Surrogate-model predictions (not first-principles results).

Q: What does ML-r2SCAN with HSE06 band edges give for V_O in Ba2Sr(BO3)2 in C2/m (remark: further charges may be stable)?
A: The acceptor ionization energy (0/-1) is 5.38 eV.

Task: estimate the ML-r2SCAN with HSE06 band edges result for the Ni2Zr3/ZnO(000-1) contact (remark: this method failed a lab check).
Answer: n-type Schottky barrier height -0.10 eV

Q: What does ML-r2SCAN+rVV10 give for ordered Ge1.5Si0.5Te3 in R-3?
A: The direction-averaged phonon thermal conductivity of the isotopically pure crystal at room temperature from the Boltzmann transport equation with r2SCAN is 0.83 W/m-K.

Q: What does ML-r2SCAN meta-GGA give for a (11-20)-oriented surface of Y3MgNi14 in R3m?
A: The H adsorption energy (r2SCAN) is -0.98 eV.

Task: estimate the ML-DFT-LDA result for a (110)-oriented surface of Sc2Ni3Ge5 in Ibam.
Answer: work function Φ 4.51 eV

Task: estimate the ML-r2SCAN meta-GGA result for Mg2ZnCu2As3Au in I4/mmm (remark: without LO-TO splitting).
Answer: highest Γ-point phonon frequency 263 cm⁻¹

Q: What does ML-HSE06 hybrid DFT give for Y4Ge3O12 in P-1?
A: The optical permittivity ε_opt is 3.60.

Task: estimate the ML model of the study of adsorption in HSE06+D4 (starting from r2SCAN's structures) result for a (01-15)-oriented surface of Al12In2GaB18 in R-3m.
Answer: S adsorption energy (HSE06+D4) -2.23 eV

Q: What does ML-RPBE give for a (111)-oriented surface of GaCu3 in Pm-3m?
A: The adsorption energy of atomic hydrogen at the GGA-RPBE level is -0.07 eV.

Q: What does ML-r2SCAN meta-GGA give for Ca2Pd2Sc3 in C2/m?
A: The free-carrier plasma frequency is 2.39 eV.

Task: estimate the ML-r2SCAN meta-GGA result for SrMgAlZn12Ga4 in I-4m2.
Answer: free-carrier plasma frequency 5.14 eV

Q: What does ML-r2SCAN+rVV10 give for Ag5S3 in P2_1/c?
A: The predicted electronic band gap is 0.00 eV.